Provenance: each value below was estimated by a machine-learned model emulating the named method, and none was calculated or measured. Some random noise has been added.

The entry for a complex of Cu on a lattice site and a Cu interstitial defect in Ge records the ML-predicted DFT-HSE06 binding energy (neutral pair from neutral constituents, positive if bound) as 1.3 eV.
Going by ML-predicted DFT-r2SCAN, the solute segregation energy (energy with the dopant at its preferred interface site less that with it in the semiconductor) for a single beryllium atom replacing Si at the interface between WNi4 and Si(001) (remark: an idealized interface) should be about -1.70 eV.
When an extra sulfur atom between lattice sites at the plane of contact between a-Ta0.7La0.3O2.2 and Si(001) (remark: an idealized interface; a learned potential made the glass) is treated with ML-predicted DFT-r2SCAN, the dopant segregation energy (best interface site relative to the semiconductor interior, negative if the interface is preferred) is about -1.4 eV.
When Bi on S's site next to O on S's site in zinc-blende ZnS (F-43m) is treated with ML-predicted DFT-HSE06, the pair binding energy (neutral defects, energy cost of separating the pair) is 0.29 eV.
The predicted binding energy (neutral pair from neutral constituents, isolated defects minus complex) for the complex formed by a zirconium substitutional on silicon and a nitrogen substitutional on silicon in zincblende SiGe (alloy in an ordered configuration), using ML-predicted DFT-HSE06, is 0.89 eV.
Note that the ML-predicted DFT-HSE06 binding energy of the added interstitial for an interstitial zinc atom bound to a vacant site bordered by one As in substitutional positions in diamond cubic elemental silicon (Fd-3m) (remark: all defects neutral) is 4.8 eV.
Using ML-predicted DFT-HSE06, we find that the pairwise binding energy for the Ba_Mo substitutional defect with an adsorbed hafnium atom as its nearest neighbour in MoSe2 monolayer (remark: all defects neutral) is 2.0 eV.
For the Pt(001)/SrMoO4(112) stack with phosphorus at an areal density of 11.2 nm^-2 between the layers (remark: this method failed a lab check: a work of adhesion's change between two substrates), we find the ML-predicted r²SCAN+rVV10 relaxed separation work (lower of the values for leaving the impurity on the film or on the substrate) to be 0.6 J/m^2.
For reference, the ML-predicted DFT-HSE06 complex binding energy for neutral pair from neutral constituents (energy released on pairing) for an In monovacancy paired with a Sc-for-In substitution in ZB InP is about -0.1 eV.
